Values estimated by a neural network for materials that may not exist (not calculations).

| Crystal | Symmetry | Theory | Refractive index at 589 nm (across c) |
|---|---|---|---|
| Sn₂GaRbBr₆ | R3, rhombohedral | ML-r2SCAN+rVV10 shifted to the HSE06 gap | 2.29 |
| CuCsPSe₄ | I4/mcm, tetragonal | ML-r2SCAN+rVV10 shifted to the HSE06 gap | 2.15 |
| Cs₂TeF₆ | P4/mnc, tetragonal | ML-r2SCAN+rVV10 shifted to the HSE06 gap | 1.60 |
| CrMg₃Ca₂N₁₅ | P-3m1, trigonal | ML-r2SCAN shifted to the HSE06 gap | 2.35 |
| VCu₃NI₃ | R3m, rhombohedral | ML-r2SCAN shifted to the HSE06 gap | 3.15 |
| Ag₂MgSe₂ | R-3m, rhombohedral | ML-r2SCAN shifted to the HSE06 gap | 3.03 |
| MgHgTe2 | P-4m2 | ML-r2SCAN shifted to the HSE06 gap | 3.15 |
| AgCu2TaSe4 | I-42m | ML-r2SCAN shifted to the HSE06 gap | 3.24 |
| MnCo₃O₈ | P6₃mc, hexagonal | ML-r2SCAN+U shifted to the HSE06 gap | 3.38 |
| MgZnSn2As4 | I-4 | ML-r2SCAN+rVV10 shifted to the HSE06 gap | 4.00 |
| MgLaO₄H₄Cl | P4/n, tetragonal | ML-r2SCAN shifted to the HSE06 gap | 1.73 |
| BiBSeOF₂ | P6₃/m, hexagonal | ML-r2SCAN shifted to the HSE06 gap | 2.47 |
| Nb₂ScK₃O₈ | P-3m1, trigonal | ML-r2SCAN shifted to the HSE06 gap | 1.84 |
| Ag3Sc3TeS8 | R-3m | ML-r2SCAN shifted to the HSE06 gap | 3.77 |
| Sc₆SO₁₂ | R-3, rhombohedral | ML-r2SCAN shifted to the HSE06 gap | 2.05 |
| SnAc₂I₂ | R-3m, rhombohedral | ML-r2SCAN+rVV10 shifted to the HSE06 gap | 2.28 |
| Ba₂OClF | P3m1, trigonal | ML-r2SCAN+rVV10 shifted to the HSE06 gap | 1.74 |
| NiKAsF₆ | P3, trigonal | ML-r2SCAN+U shifted to the HSE06 gap | 1.56 |
| KSbTeO₆ | P312, trigonal | ML-r2SCAN shifted to the HSE06 gap | 1.76 |
| ZnRb₂GeTe₄ | I-42m, tetragonal | ML-r2SCAN+rVV10 shifted to the HSE06 gap | 2.99 |
| GaZn₂NaS₄ | I-42m, tetragonal | ML-r2SCAN shifted to the HSE06 gap | 2.29 |
| K2TeBr6 | R-3 | ML-r2SCAN shifted to the HSE06 gap + spin-orbit coupling | 2.44 |
| HfCsON | P4/mmm, tetragonal | ML-r2SCAN shifted to the HSE06 gap | 2.20 |
| BeYAsO | I4mm, tetragonal | ML-r2SCAN shifted to the HSE06 gap | 3.33 |